These calculated values have been blurred a little, so none is exact

| crystal | symmetry | system | method | remark | result |
|---|---|---|---|---|---|
| beta-silicon nitride | - | carbon–hafnium complex ($\mathrm{C_{Si}}$–$\mathrm{Hf_{Si}}$) | approximate HSE06 hybrid DFT | - | pairing energy for ($\mathrm{C_{Si}}$–$\mathrm{Hf_{Si}}$) (q = -1) from $\mathrm{C_{Si}}$ (q = -1) + $\mathrm{Hf_{Si}}$ (q = 0) (positive means attraction) 1.46 eV |
| monoclinic HfO2 | P21/c | Sr on Hf's site next to Ta on Hf's site | approximate HSE06 hybrid DFT | the host may rearrange around Sr_Hf–Ta_Hf(+2); the host may rearrange around Sr_Hf(+1) | pairing energy for ($\mathrm{Sr_{Hf}}$–$\mathrm{Ta_{Hf}}$) (q = +2) from $\mathrm{Sr_{Hf}}$ (q = +1) + $\mathrm{Ta_{Hf}}$ (q = +1) (positive means attraction) -0.69 eV |
| corundum (aluminum oxide) | - | fluorine–vacancy complex ($\mathrm{F_{O}}$–$\mathrm{V_{Al}}$) | approximate HSE06 hybrid DFT | v_Al can rearrange into a lower defect | pairing energy for neutral pair from neutral constituents (positive means attraction) 7.95 eV |
| 4H-SiC | P63mc | B on C's site next to interstitial C | approximate HSE06 hybrid DFT | B_C–C_i(+1) has rearranged away from the named sites | pairing energy for Fermi energy at mid-gap (positive means attraction) 3.04 eV |
| gallium nitride | - | cadmium–fluorine complex ($\mathrm{Cd_{Ga}}$–$\mathrm{F_{i}}$) | approximate HSE06 hybrid DFT | Cd_Ga–F_i can rearrange into a lower defect; F_i can rearrange into a lower defect | pairing energy for Fermi energy at mid-gap (positive means attraction) 0.17 eV |
| monoclinic ZrO2 | P21/c | Ca on Zr's site next to Ge on Zr's site | approximate HSE06 hybrid DFT | the host may rearrange around Ca_Zr–Ge_Zr(0); the host may rearrange around Ca_Zr(0) | pairing energy for Fermi level at the host's own trapped hole's level (positive means attraction) 0.73 eV |